film of Pt(001) on Li2O(110)
functional: ML-r²SCAN+rVV10 with HSE06 band edges
electron Schottky barrier: 4.0 eV

Ni(111) on CaTiO3(100) (orthorhombic perovskite structure)
functional: ML-r²SCAN+rVV10 with HSE06 band edges
electron Schottky barrier: 0.2 eV

film of Bi(0001) on Sr-terminated SrZrO3(010)
functional: ML-r²SCAN+rVV10 with HSE06 band edges
electron Schottky barrier: 3.0 eV

Al(001) on Ca-ended CaZrO3(010) (orthorhombic perovskite structure)
functional: ML-r²SCAN+rVV10 with HSE06 band edges
electron Schottky barrier: 1.0 eV